Estimated by a model fitted to DFT

Within surrogate r2SCAN+rVV10, Pnnm PtGe2(010)/I-4 Zr3Te(100) is found to have a work of interfacial separation of 2.63 J m⁻². Within surrogate r2SCAN+rVV10, Cmcm ZrSi2(010)/I-42d ZnSiAs2(100) (remark: this method failed a lab check: work of separation) is found to have a work of interfacial separation of 1.86 J m⁻².